| formula | symmetry | functional | magnetisation [T] |
|---|---|---|---|
| SnNi15Mg4 | #83 | ML-r2SCAN meta-GGA | 0.310 |
| Ni2ZnF6 | #162 | ML-r²SCAN+U | 0.114 |
| Ta2Zn6GaCo6Sb8F | R-3m | ML-r²SCAN+rVV10 | 0.007 |
| AlPt2Ir2Mn2 | #139 | ML-r2SCAN meta-GGA | 0.002 |